# Learned estimates of DFT results for materials that may not exist (not simulated directly)

According to ML-r2SCAN+U and HSE06, BeHf4O8 (space group Cm, #8) has a size of hydrostatic d of 3.17 pC/N.

At the ML-DFT (r2SCAN) level, CaSnPtSe2 (space group Pm) shows a size of hydrostatic d of 6.49 pC/N.

At the ML-DFT (r2SCAN) level, BaCaZn2F8 (space group I-4, #82) shows a size of hydrostatic d of 0.00 pC/N.

According to ML-r2SCAN and HSE06, La4FeTeS6 (space group P63mc, #186) has a size of hydrostatic d of 3.29 pC/N.

At the ML-DFT (r2SCAN) level, Na2Ca2(CO3)3 (space group I213, #199) shows a size of hydrostatic d of 0.00 pC/N.

According to ML-r2SCAN+U and HSE06, Bi3MoO7 (space group P212121, #19) has a size of hydrostatic d of 0.89 pC/N.

According to ML-r2SCAN+U and HSE06, Nd3MoO7 (space group P212121, #19) has a size of hydrostatic d of 0.14 pC/N.

According to ML-r2SCAN+rVV10 and r2SCAN, WMoSeS3 (space group P3m1, #156) has a size of hydrostatic d of 0.11 pC/N.

At the ML-DFT (r2SCAN) level, Ag3OI (space group R3, #146) shows a size of hydrostatic d of 2.67 pC/N.

According to ML-r2SCAN+rVV10 and r2SCAN, CsLaSiS4 (space group P212121, #19) has a size of hydrostatic d of 0.07 pC/N.

At the ML-r2SCAN and HSE06 level, Y4NiOSe6 (space group P63mc) shows a size of hydrostatic d of 1.49 pC/N.

At the ML-r2SCAN+rVV10 and r2SCAN level, Tl3SbSe4 (space group I-43m, #217) shows a size of hydrostatic d of 0.15 pC/N.

According to ML-r2SCAN+rVV10 and r2SCAN, C5H8LiFO4 (space group P1, #1) has a size of hydrostatic d of 3.84 pC/N.

According to ML-DFT (r2SCAN), Ta4Co5As5 (space group I-4, #82) has a size of hydrostatic d of 0.08 pC/N.

According to ML-r2SCAN+U and HSE06, Ca3W2O7 (space group Cc) has a size of hydrostatic d of 1.54 pC/N.

At the ML-r2SCAN+rVV10 and r2SCAN level, Rb3SbS4 (space group Cmc21, #36) shows a size of hydrostatic d of 1.49 pC/N.

At the ML-DFT (r2SCAN) level, LaAsSe3 (space group Pna21) shows a size of hydrostatic d of 3.96 pC/N.

At the ML-DFT (r2SCAN) level, BaY2TiO6 (space group R3, #146) shows a size of hydrostatic d of 6.15 pC/N.

According to ML-DFT (r2SCAN), RbNa3Zn2C6O16 (space group Pm, #6) has a size of hydrostatic d of 0.62 pC/N.

According to ML-DFT (r2SCAN), NiPdO3 (space group R3c, #161) has a size of hydrostatic d of 0.72 pC/N.

According to ML-r2SCAN+rVV10 and r2SCAN, InTeI (space group P3m1, #156) has a size of hydrostatic d of 3.50 pC/N.

According to ML-r2SCAN+rVV10 and r2SCAN, BiCu2AsS4 (space group Pmn21) has a size of hydrostatic d of 6.40 pC/N.

According to ML-r2SCAN+U and HSE06, LiFeTeO6 (space group P42nm, #102) has a size of hydrostatic d of 0.69 pC/N.

At the ML-r2SCAN and HSE06 level, Sm3RhTeS7 (space group P63) shows a size of hydrostatic d of 7.58 pC/N.

At the ML-DFT (r2SCAN) level, Al2SnO4 (space group Ama2, #40) shows a size of hydrostatic d of 8.07 pC/N.

At the ML-DFT (r2SCAN) level, MgAs2O6 (space group Amm2, #38) shows a size of hydrostatic d of 0.69 pC/N.

According to ML-r2SCAN+U and HSE06, Ca2Mo3O8 (space group P63mc, #186) has a size of hydrostatic d of 1.48 pC/N.

According to ML-r2SCAN+U and HSE06, Ra6Co3Si8Mo2O28 (space group P-421m, #113) has a size of hydrostatic d of 0.10 pC/N.

According to ML-DFT (r2SCAN), LaHfF7 (space group P21, #4) has a size of hydrostatic d of 5.75 pC/N.

According to ML-r2SCAN and PBEsol+U, Au4MnSi2S7 (space group C2, #5) has a size of hydrostatic d of 2.14 pC/N.

At the ML-r2SCAN+rVV10 and r2SCAN level, NaSc2GaAg2Se4S2 (space group Pc, #7) shows a size of hydrostatic d of 1.66 pC/N.

At the ML-DFT (r2SCAN) level, K2ZnSi3O8 (space group P21, #4) shows a size of hydrostatic d of 0.73 pC/N.